Source of all values: a machine-learned model estimating the named method's output, not calculations or measurements. Some random noise has been added.

Method: ML-predicted HSE06; property: total cluster binding energy; structure: a vacancy whose nearest neighbours include one Zn and three Sn in diamond-cubic germanium (Fd-3m, no. 227) (remark: all defects neutral); value: about 2.6 eV.
The value we adopt for the ML-predicted HSE06 Eb (positive means attraction) for neutral pair from neutral constituents of a fluorine-on-arsenic substitution paired with a nitrogen-on-arsenic substitution in CuAu-I ordered InGaAs2 (an ordered alloy) is 0.83 eV.
Within the ML-predicted r2SCAN approximation, the relaxed work of separation (impurity left on the energetically preferred surface) for a layer of K (110) on a substrate of TiC (110) (rock salt type) with H at 1.17 monolayer coverage sandwiched between them (remark: not checked against measurements) takes the value 0.82 J/m².
The value we adopt for the ML-predicted r2SCAN relaxed separation work of the In (101)/Al$_2$O$_3$ (0001) (corundum structure) stack with 1 ML of O between the layers (remark: not checked against measurements) is 1.8 J/m².
For a single N atom replacing Se and an added Ta atom on top of the layer side by side in monolayer WSe$_2$, the complex binding energy (sum of the two neutral formation energies minus that of the neutral pair) at the ML-predicted HSE06 level of theory is about 1.7 eV.
The ML-predicted HSE06 value of the pair binding energy (neutral defects, > 0 is attractive) for the Ag(i)–Cu(i) center in m-hafnium(IV) oxide is about 0.4 eV.
